Estimated by a model fitted to DFT

| crystal | functional | remark | interfacial work of separation [J m-2] |
|---|---|---|---|
| cubic strontium sulfide (100)/cubic calcium sulfide (100) | surrogate r2SCAN+rVV10 | - | 0.36 |
| Fm-3m Ir(100) on I4/mcm SrS2(100) | surrogate r2SCAN+rVV10 | this method failed a lab check: work of separation | 2.34 |
| Pm-3m HoTl(110) on P6/mmm ScB2(10-11) | surrogate r2SCAN+rVV10 | - | 2.39 |
| monoclinic Ta₆S(101̄)/cubic TmAu(110) | surrogate r2SCAN+rVV10 | - | 2.69 |
| Al(111) on LaPO4(010) (monazite structure) | surrogate r2SCAN+rVV10 | this method failed a lab check: a work of adhesion's change between two substrates | 0.57 |
| Fm-3m Al(111) on I-42d AgAlTe2(101) | surrogate r2SCAN+rVV10 | this method failed a lab check: work of separation | 0.81 |
| orthorhombic CaTi₂O₄(001)/orthorhombic zirconium digermanide (001) | surrogate r2SCAN+rVV10 | - | 1.34 |
| I4/m Nb5Te4(110) on Cmcm Ta3N5(001) | surrogate r2SCAN+rVV10 | this method failed a lab check: work of separation | 1.02 |
| orthorhombic strontium zirconate (010)/tetragonal zinc gallium telluride (001) | surrogate r2SCAN+rVV10 | - | 1.15 |
| hexagonal hafnium diboride (0001)/cubic cobalt aluminide (110) | surrogate r2SCAN+rVV10 | - | 4.7 |
| orthorhombic SrSi₆N₈(110)/rhombohedral RbHoSe₂(101̄4) | surrogate r2SCAN+rVV10 | - | 0.91 |
| hexagonal tungsten mononitride (0001)/orthorhombic barium titanate (100) | surrogate r2SCAN+rVV10 | this method failed a lab check: work of separation | 2.88 |